Crystal, Space group, Theory, Bulk modulus B_0 [GPa]
Pb3IrMn3TiO2, Pnma, ML-r²SCAN, 69
CuCeBaS3, Cmcm, ML-r2SCAN+rVV10, 57
Rh6ZnAl5, Cmmm, ML-r²SCAN, 213
W3Lu2Ca3Ba3O18, R-3m, ML-r²SCAN, 135
Cd8Ge11OsO32, C2/m, ML-r²SCAN, 179
Ca3Mg2Zn5O10, P3121, ML-GGA-PBEsol, 131
AuMoNb, Pmm2, ML-r²SCAN, 209
Zn7Mg7Te9S5, C2, ML-r²SCAN, 49.0